{"compound": "Sb1 Ta3", "space_group": "P4/mbm", "system": "(110) surface plane", "method": "ML-PBEsol", "surface energy [J/m2]": 1.73}
{"compound": "Cu6 Hf1 Th1 Zn1", "space_group": "I4mm", "system": "(100) surface plane", "method": "ML-r2SCAN", "surface energy [J/m2]": 1.59}